ML-estimated elastic constant c44 of Mo3Sb6.4Te0.6 is 66 GPa at RT.